Surrogate-model predictions

| compound | functional | remark | work of separation [J/m²] |
|---|---|---|---|
| bcc Na(110) with a 1T-PtTe2(0001) overlayer | surrogate r²SCAN+rVV10 | - | 0.96 |
| cubic TaN(100) with a kagome CoSn(10-10) overlayer | surrogate r²SCAN+rVV10 | - | 2.28 |
| rhombohedral ZnTiO3(0001) with a CsCl-type NdZn(111) overlayer | surrogate r²SCAN+rVV10 | this method failed a lab check: work of separation | 2.74 |
| cubic Ge(110) with a monoclinic Pd7Se2(001) overlayer | surrogate r²SCAN+rVV10 | this method failed a lab check: work of separation | 2.4 |
| tetragonal BaWO4(101) with an A15 Nb3Te(110) overlayer | surrogate r²SCAN+rVV10 | this method failed a lab check: work of separation | 1.23 |
| NaTl-type LiGa(110) with an orthorhombic TaNi3(010) overlayer | surrogate r²SCAN+rVV10 | - | 3.25 |
| cubic CrN(100) with a tetragonal AgAlS2(103) overlayer | surrogate r²SCAN+rVV10 | - | 0.85 |
| CrB-type NiB(111) with a fcc Pt(110) overlayer | surrogate r²SCAN+rVV10 | - | 4.06 |
| R-3m MgCN2(01-12) on Pnma SrCaSi(001) | surrogate r²SCAN+rVV10 | - | 0.67 |
| cubic ZrMo2(111) with a cubic TaIr3(111) overlayer | surrogate r²SCAN+rVV10 | - | 5.9 |
| cubic KCl(110) with an orthorhombic ScGe2(010) overlayer | surrogate r²SCAN+rVV10 | this method failed a lab check: work of separation | 0.37 |
| I4/mcm Cr5B3(101) on Pm-3m VRh3(110) | surrogate r²SCAN+rVV10 | - | 5.42 |